Properties predicted by machine learning for possibly hypothetical materials

| crystal | method | remark | estimated Tauc optical gap [eV] |
|---|---|---|---|
| amorphous Al37Zr37Hf26 oxynitride with 15% N | ML-r2SCAN with HSE06's shift | a learned potential made the glass; this method failed a lab check | 4.12 |
| (Ti$_{0.4}$Si$_{0.3}$Zr$_{0.3}$)O$_2$ glass | ML-r2SCAN with HSE06's shift | a learned potential made the glass; this method failed a lab check | 4.38 |
| (Si$_{0.64}$Zr$_{0.36}$)O$_2$ glass | ML-r2SCAN with HSE06's shift | a learned potential made the glass; this method failed a lab check | 5.78 |
| La-Nb-Zr-O glass (cation ratio La:Nb:Zr = 37:33:30) | ML-r2SCAN with HSE06's shift | a learned potential made the glass; this method failed a lab check | 4.63 |
| Al$_{32}$B$_{9.2}$Si$_{2.6}$O$_{34.2}$N$_{21.9}$ glass | ML-r2SCAN with HSE06's shift | a learned potential made the glass; this method failed a lab check | 4.92 |
| Si$_{22.2}$Hf$_{11.8}$P$_3$O$_{38.5}$N$_{24.6}$ glass | ML-r2SCAN with HSE06's shift | a learned potential made the glass; this method failed a lab check | 4.30 |
| amorphous Si96Zr4 oxynitride with 20% N | ML-r2SCAN with HSE06's shift | a learned potential made the glass; this method failed a lab check | 4.90 |
| amorphous P89Ta11 oxynitride with 17% N | ML-r2SCAN with HSE06's shift | a learned potential made the glass; this method failed a lab check | 4.66 |